Output of a DFT surrogate for possibly hypothetical materials.

We ran ML-HSE06 on a native O interstitial (O_i) in rhombohedral AgCu3O2 [R-3m] (remark: further charges may be stable) and found that its (0/-) acceptor level above the valence band is 1.06 eV. We ran ML-r²SCAN with HSE06 band edges on a native O interstitial (O_i) in trigonal CsK2Er(PO4)2 [P-3m1] (remark: further charges may be stable; 4f levels left out) and found that its (0/-) acceptor level above the valence band is 3.37 eV. When N on Te's site in In8As6Te3 [Cm] is calculated with ML-HSE06 (remark: further charges may be stable), the (0/-) acceptor level above the valence band is 0.05 eV. We ran ML-HSE06 on Te vacancy in GdAuTe2 [P-421m] (remark: further charges may be stable) and found that its (0/-) acceptor level above the valence band is 0.94 eV. When an O-on-P substitution (OP) in hexagonal GaP [P63mc] is calculated with ML-HSE06 (remark: further charges may be stable), the (0/-) acceptor level above the valence band is 1.40 eV. We ran ML-HSE06 on As on S's site in CaS [Fm-3m] (remark: further charges may be stable) and found that its (0/-) acceptor level above the valence band is 1.45 eV. We ran ML-r²SCAN with HSE06 band edges on a Ni-on-Zn substitution (NiZn) in cubic Zn4P6N12S [I-43m] (remark: further charges may be stable) and found that its (0/-) acceptor level above the valence band is 3.81 eV. We ran ML-r²SCAN with HSE06 band edges on a Pb monovacancy (VPb) in cubic PbO [I-43m] (remark: further charges may be stable) and found that its (0/-) acceptor level above the valence band is 0.68 eV. When a Cd monovacancy (VCd) in tetragonal AgCd2AlSe4 [I-42m] is calculated with ML-r²SCAN+rVV10 with HSE06 band edges (remark: further charges may be stable), the (0/-) acceptor level above the valence band is 0.53 eV. We ran ML-r²SCAN with HSE06 band edges on a N-on-Se substitution (NSe) in monoclinic Ag2SiSe3 [P21/c] (remark: further charges may be stable) and found that its (0/-) acceptor level above the valence band is 0.14 eV. When a H interstitial (H_i) in rhombohedral Lu6WO12 [R-3] is calculated with ML-HSE06 (remark: further charges may be stable), the (0/-) acceptor level above the valence band is 3.92 eV. We ran ML-r²SCAN with HSE06 band edges on a C interstitial (C_i) in cubic Si [Fd-3m] (remark: further charges may be stable) and found that its (0/-) acceptor level above the valence band is 0.93 eV. We ran ML-r²SCAN+rVV10 with HSE06 band edges on a Mo-on-Ge substitution (MoGe) in orthorhombic GeO [Pca21] (remark: further charges may be stable) and found that its (0/-) acceptor level above the valence band is 1.89 eV. When a Li-on-Ca substitution (LiCa) in tetragonal Ca2SnGeAs4 [I-4] is calculated with ML-r²SCAN+rVV10 with HSE06 band edges (remark: further charges may be stable), the (0/-) acceptor level above the valence band is 0.03 eV. When an As-on-Si substitution (AsSi) in monoclinic KBaYSi2O7 [P21/c] is calculated with ML-DD-RSH-CAM (remark: further charges may be stable), the (0/-) acceptor level above the valence band is 5.50 eV. When an O-on-Sb substitution (OSb) in tetragonal MgGeSb2 [I-42d] is calculated with ML-HSE06 (remark: further charges may be stable), the (0/-) acceptor level above the valence band is 0.28 eV.